Properties predicted by machine learning for possibly hypothetical materials (not first-principles results):

When Ba₂MnBe₂₄Cu (space group Fm3̄c) is calculated with ML-r2SCAN, the Im ε_inter at ħω = 5 eV is 7.05. When Pd₅Hf₂Ti₄ (space group C2/m) is calculated with ML-r2SCAN, the density of states at the Fermi energy is 0.682 per eV per atom. We ran ML-r2SCAN on Ti₃WMo₂Si₄ (space group Amm2) and found that its R(450 nm) is 50.4 %. When CdMnO₃ (space group Pnma) is calculated with ML-r2SCAN+U, the cell volume per atom is 10.3 Å^3/atom.